{"compound": "K2CdHg2Te5Se3", "space_group": "Imm2, #44", "method": "ML-r2SCAN+rVV10 and r2SCAN", "largest longitudinal g [mV m/N]": 108}
{"compound": "Ba4SbAsO", "space_group": "I4mm", "method": "ML-r2SCAN+rVV10 and r2SCAN", "largest longitudinal g [mV m/N]": 41}